Surrogate-model predictions

Within ML-estimated r²SCAN+rVV10, a film of PtSi (101) on Ca (111) is found to have an interface separation energy of 2.72 J/m². Fm-3m Rh(100) on F-43m AlAs(111)A was studied in ML-estimated r²SCAN+rVV10 (remark: this method failed a lab check: work of separation), where its interface separation energy equals 3.11 J/m².